Properties predicted by machine learning

[ML-DFT-HSE06] Na2FrAs in Fm-3m, no. 225: estimated band gap = 1.05 eV
[ML-DFT-HSE06] MoFeCsO5 in Cc, no. 9: estimated band gap = 3.97 eV
[ML-DFT-HSE06] Ru2O3 in Pbca, no. 61: estimated band gap = 0.47 eV
[ML-DFT-HSE06] W3Zn7BeMn3SeS19 in P1, no. 1: estimated band gap = 1.37 eV
[an ML model of an optimally tuned hybrid with spin-orbit coupling] MgSeS3 in Pnma, no. 62: estimated band gap = 2.80 eV
[ML-DFT-HSE06] Cu6In5Ti3Se6S9 in R-3, no. 148: estimated band gap = 0.07 eV
[ML-DFT-HSE06] VIn2Zn3O8Cl in Cmc2_1, no. 36: estimated band gap = 3.94 eV
[ML-DFT-HSE06] NbCrPtO6 in P312, no. 149: estimated band gap = 2.63 eV
[ML-DFT-HSE06] Y3PS2 in P-3m1, no. 164: estimated band gap = 0.00 eV
[ML-DFT-HSE06] Cs3KGe2Bi2 in Pm, no. 6: estimated band gap = 0.81 eV
[ML-DFT-HSE06] SnSc2Te4 in P4/mmm, no. 123: estimated band gap = 0.00 eV
[ML-DFT-HSE06] Re3W2O2N8H5 in P1, no. 1: estimated band gap = 0.90 eV
[ML-G0W0 with spin-orbit coupling] Hf2CaO5 in Cmmm, no. 65: estimated band gap = 6.27 eV
[ML-DFT-HSE06] NaSr2(SO4)2(OH) in P3121: estimated band gap = 7.22 eV
[ML-DFT-HSE06] YB3O6 in P2_1, no. 4: estimated band gap = 7.29 eV
[ML-GW (G₀W₀@HSE06)] SnNi4V2Te6 in P2_1, no. 4: estimated band gap = 0.47 eV
[ML-DFT-HSE06] OsRb2I2Cl4 in I4/mmm, no. 139: estimated band gap = 1.37 eV
[ML-DFT-HSE06] Co3AlTiS8 in R-3m: estimated band gap = 0.91 eV
[ML-G0W0 with spin-orbit coupling] Cd2MgCl6 in C2/m, no. 12: estimated band gap = 6.49 eV
[ML-DFT-HSE06] C21H17NO in P2_1, no. 4: estimated band gap = 3.58 eV
[ML-DFT-HSE06] Cu4LiB10C10N10F5 in Pm, no. 6: estimated band gap = 0.98 eV
[ML-DFT-HSE06] Ga4Y4O11 in P1, no. 1: estimated band gap = 2.90 eV
[ML-DFT-HSE06] Bi2Rb2CsCl9 in P-3m1, no. 164: estimated band gap = 3.74 eV
[ML-DFT-HSE06] TaNbAl4Li2N8 in P2_1, no. 4: estimated band gap = 4.29 eV
[ML-DFT-HSE06] Bi2Sr2O5 in P-3, no. 147: estimated band gap = 3.55 eV
[ML-DFT-HSE06] Mn2Sc2O3S2 in Imm2: estimated band gap = 2.82 eV
[ML-DFT-HSE06] Sr2GeO4 in F-43m, no. 216: estimated band gap = 4.62 eV
[ML-DFT-HSE06] Ir10H6BrPaO in P2_1/c, no. 14: estimated band gap = 0.00 eV
[ML-DFT-HSE06] RbGa(SeO3)2 in Pnma: estimated band gap = 5.39 eV
[ML-DFT-HSE06] Cd3In2Te6 in Pmm2: estimated band gap = 1.17 eV
[ML-evGW0] Cd2Sc3Sb3Se11 in Pnma, no. 62: estimated band gap = 2.04 eV
[ML-DFT-HSE06] BiCa3N2 in Cmcm, no. 63: estimated band gap = 0.00 eV